a-Ge0.2Si0.08Se0.72 / ML-r2SCAN (remark: a learned potential made the glass) / static dielectric constant 7.13
amorphous Si30Ge7Te63 / ML-r2SCAN (remark: a learned potential made the glass) / static dielectric constant 11.6
amorphous Hf74Ti17Sr9 oxide / ML-r2SCAN (remark: a learned potential made the glass) / static dielectric constant 19.5
a-B0.64Si0.26Ca0.1O1.58 / ML-r2SCAN (remark: a learned potential made the glass) / static dielectric constant 4.59
amorphous silicon germanium oxynitride (Ge/(Si+Ge) = 0.31, N/(N+O) = 0.22) / ML-r2SCAN (remark: a learned potential made the glass) / static dielectric constant 5.50
amorphous niobium silicon oxynitride (Si/(Nb+Si) = 0.29, N/(N+O) = 0.47) / ML-r2SCAN (remark: a learned potential made the glass) / static dielectric constant 21.9
amorphous Ge28Sb41Ag31 / ML-r2SCAN (remark: a learned potential made the glass) / static dielectric constant 31.8
a-Zn0.57Ge0.33Ba0.1O1.33 / ML-r2SCAN (remark: a learned potential made the glass) / static dielectric constant 11.3
a-Bi0.48Ta0.39Hf0.13O1.955 / ML-r2SCAN (remark: a learned potential made the glass) / static dielectric constant 24.7
a-Hf0.55Ca0.45O1.55 / ML-r2SCAN (remark: a learned potential made the glass) / static dielectric constant 16.0
amorphous Y52Hf48 oxynitride with 44% N / ML-r2SCAN (remark: a learned potential made the glass) / static dielectric constant 21.8
a-Al0.47Si0.39Ba0.14O1.625 / ML-r2SCAN (remark: a learned potential made the glass) / static dielectric constant 7.20